Approximate values from a learned model for real and hypothetical materials:

1. Sn solute in Ru at 600 K: ML-DFT-r2SCAN grain-boundary segregation free energy ΔG$_{seg}$ -0.7 eV
2. Tl solute in Pt at 450 K: ML-DFT-r2SCAN grain-boundary segregation free energy ΔG$_{seg}$ -0.5 eV
3. Ba solute in Al at 550 K: ML-DFT-r2SCAN grain-boundary segregation free energy ΔG$_{seg}$ -2.2 eV
4. Tc solute in Ti at 750 K: ML-DFT-r2SCAN grain-boundary segregation free energy ΔG$_{seg}$ -0.4 eV
5. Sr solute in Ag at 600 K: ML-DFT-r2SCAN grain-boundary segregation free energy ΔG$_{seg}$ -0.9 eV
6. Re solute in Cu at 500 K: ML-DFT-r2SCAN grain-boundary segregation free energy ΔG$_{seg}$ -0.3 eV
7. Ba in Rh at 850 K: ML-DFT-r2SCAN grain-boundary segregation free energy ΔG$_{seg}$ -2.1 eV
8. Mo solute in Co at 750 K: ML-DFT-r2SCAN grain-boundary segregation free energy ΔG$_{seg}$ -0.3 eV
9. P solute in Pd at 800 K: ML-DFT-r2SCAN grain-boundary segregation free energy ΔG$_{seg}$ -1.3 eV
10. Au solute in Ti at 750 K: ML-DFT-r2SCAN grain-boundary segregation free energy ΔG$_{seg}$ -0.3 eV
11. Tl solute in Rh at 550 K: ML-DFT-r2SCAN grain-boundary segregation free energy ΔG$_{seg}$ -0.8 eV
12. Sn solute in Au at 600 K: ML-DFT-r2SCAN grain-boundary segregation free energy ΔG$_{seg}$ -0.3 eV